Estimates, from a fitted model

# ML-estimated band gap [eV]; ML-estimated highest Γ-point phonon frequency [cm-1]; ML-estimated thermal conductivity [W/(cm K)]
Cs2Na2Ho2TiS7 = 2.22, 389, 0.0077
Sr2Cu0.05Pd0.95O3 = 1.47, 594, 0.0365
K3LuAs2O8 = 5.27, 911, 0.0212
Rb2HfSi2O7 = 6.54, 1039, 0.0215
LiSr1.75Cd0.25AlSe4 = 3.09, 413, 0.0091
Bi2SO6 = 3.32, 1151, 0.0149
LuWN3 = 2.05, 936, 0.085
TbI2.25F0.75 = 3.59, 305, 0.0095
Ag3As0.96P0.04S3 = 2.09, 386, 0.00314
Cs6Mg3As4 = 1.10, 299, 0.0083
Fe2ZnSe4 = 0.52, 269, 0.0358
Pb0.9978Ca0.0022Se = 0.24, 40.4, 0.0177
PrCr0.95S0.05O3 = 3.06, 728, 0.0400
Al1.84Ga0.16S3 = 3.70, 494, 0.0226
K4HgI6 = 3.20, 153, 0.00412
MgSi0.98Sn0.02O3 = 7.78, 977, 0.084